A fitted model's guesses for possibly hypothetical materials:

ZrSn₃ (Cmcm, #63) | ML-r²SCAN | universal anisotropy index (5G_V/GR + KV/KR − 6): 0.4
Ca₂Zn₃In₂ (C2/m, #12) | ML-r²SCAN | universal anisotropy index (5G_V/GR + KV/KR − 6): 1.2